Estimated by a model fitted to DFT

ML-predicted r²SCAN+rVV10 predicts that PtTe2(0001) on a Ti6O(10-10) substrate has a W_sep of 2.6 J m⁻².

ML-predicted r²SCAN+rVV10 gives V3Sb(110) on a NbAs2(001) substrate a W_sep of 4.94 J m⁻².

ML-predicted r²SCAN+rVV10 predicts that RuB2(001) on a Ru(10-11) substrate has a W_sep of 4.44 J m⁻².

ML-predicted r²SCAN+rVV10 predicts that TiAl(101) on ZnTiO3(0001) (ilmenite structure) (remark: this method failed a lab check: a work of adhesion's change between two substrates) has a W_sep of 1.76 J m⁻².

ML-predicted r²SCAN+rVV10 predicts that B13C2(01-12) on a cubic ZnS(100) substrate (remark: this method failed a lab check: work of separation) has a W_sep of 2.92 J m⁻².

ML-predicted r²SCAN+rVV10 predicts that W2B(001) on a Cu2CdGeSe4(001) substrate (remark: this method failed a lab check: work of separation) has a W_sep of 3.1 J m⁻².

ML-predicted r²SCAN+rVV10 predicts that Fd-3m YIr2(110) on Pm-3m NbRh3(100) has a W_sep of 4.49 J m⁻².

ML-predicted r²SCAN+rVV10 predicts that FePt(101) on a BaCl2(001) substrate (remark: this method failed a lab check: work of separation) has a W_sep of 0.62 J m⁻².

ML-predicted r²SCAN+rVV10 predicts that Rh(001) in contact with matlockite-type LaOBr(001) (remark: this method failed a lab check: a work of adhesion's change between two substrates) has a W_sep of 0.79 J m⁻².

ML-predicted r²SCAN+rVV10 gives CrB(111) on a TiRu(110) substrate a W_sep of 5.02 J m⁻².

ML-predicted r²SCAN+rVV10 gives Nb5Se4(100) on a CsCl(110) substrate (remark: this method failed a lab check: work of separation) a W_sep of 0.17 J m⁻².

ML-predicted r²SCAN+rVV10 predicts that ZrTe5(010) on a TiSi2(001) (Fddd) substrate has a W_sep of 0.86 J m⁻².